ML-r²SCAN predicts that scheelite-type NaLaW2O8 (I-4) has a CBM effective mass of 3 m_e.
ML-r2SCAN+rVV10 gives Sc9As4RhSe19 (Amm2) a CBM effective mass of 0.6 m_e.
ML-r2SCAN+rVV10 gives Mg9Al2As7P (P-3) a CBM effective mass of 0.4 m_e.
ML-r2SCAN+rVV10 predicts that B15H11I2MnN3 (C2/c) has a CBM effective mass of 9 m_e.
ML-r²SCAN gives ordered Sr0.5Ca0.5TiAg2F8 (P2/m) a CBM effective mass of 13 m_e.
ML-r²SCAN predicts that Ba3P4O13 (P-1) has a CBM effective mass of 0.5 m_e.
ML-r2SCAN+rVV10 gives O12H10I2CdN4S2 (C2/c) a CBM effective mass of 2.7 m_e.
ML-r2SCAN+U gives Na2LaSmTi4O12 (C2) a CBM effective mass of 1.1 m_e.
ML-r2SCAN, without spin-orbit coupling, over all directions predicts that SrMoN3 (P1) has a CBM effective mass of 1.5 m_e.
ML-r2SCAN+rVV10 predicts that Ga4Se3SIBr3 (Cmc21) has a CBM effective mass of 0.3 m_e.
ML-r²SCAN predicts that AlSc2IO8 (Cmmm) has a CBM effective mass of 0.7 m_e.
ML-r2SCAN+rVV10 predicts that Na2KPaSe4 (P2/m) has a CBM effective mass of 9 m_e.
ML-r2SCAN+rVV10 gives Sr9In2B4As12 (Pmc21) a CBM effective mass of 0.5 m_e.
ML-r2SCAN+U predicts that BiNaTiO6 (P-31c) has a CBM effective mass of 0.9 m_e.
ML-r²SCAN predicts that Ga9Sb7Se9 (R3) has a CBM effective mass of 0.28 m_e.
ML-r²SCAN predicts that Fr2K4Rb2CuH11 (C2/c) has a CBM effective mass of 0.7 m_e.
ML-r²SCAN gives Cs2Zn2O3 (C2/m) a CBM effective mass of 0.3 m_e.
ML-HSE06 with spin-orbit coupling where it matters, over all directions predicts that In4Se3S3 (Imm2) has a CBM effective mass of 0.17 m_e.
ML-r²SCAN predicts that Sr4LiPu2Cu3O12 (P-1) has a CBM effective mass of 6 m_e.
ML-r²SCAN predicts that La36W5TeO72 (P-1) has a CBM effective mass of 6 m_e.
ML-r2SCAN+rVV10 gives C15H19YO4 (P-1) a CBM effective mass of 7 m_e.
ML-r2SCAN+rVV10 gives InF6Cl (P1) a CBM effective mass of 3 m_e.
ML-r2SCAN+rVV10, without spin-orbit coupling, over all directions gives YAg5Te4 (P2/c) a CBM effective mass of 0.17 m_e.
ML-r²SCAN predicts that ordered InGaMo0.5W0.5O6 (P-1) has a CBM effective mass of 1.7 m_e.
ML-r2SCAN+rVV10 predicts that Ga(TeO3)I (P21/c) has a CBM effective mass of 1.4 m_e.
ML-r²SCAN gives Ba2Cd2PtSO9 (P312) a CBM effective mass of 1.2 m_e.
ML-r²SCAN gives AuNaTeO6 (Pc) a CBM effective mass of 2.4 m_e.
ML-r²SCAN gives Cu4Hf7S16 (R3m) a CBM effective mass of 0.5 m_e.
ML-r2SCAN+rVV10, without spin-orbit coupling, over all directions gives Si3Ge9P16 (C2/m) a CBM effective mass of 0.4 m_e.
ML-r2SCAN+rVV10 gives Na2SrHfCl8 (P-1) a CBM effective mass of 4 m_e.
ML-r2SCAN+rVV10 gives ordered K2AuSb0.5As0.5 (Amm2) a CBM effective mass of 0.4 m_e.
ML-r2SCAN+U predicts that Li2CrTiO4 (Pnma) has a CBM effective mass of 2.3 m_e.